compound, symmetry, case, theory, BEEF-vdW adsorption energy of CO [eV]
hexagonal WOs₃, P6₃/mmc, (112̄0) surface plane, "ML-BEEF-vdW, on RPBE's structures", -2.0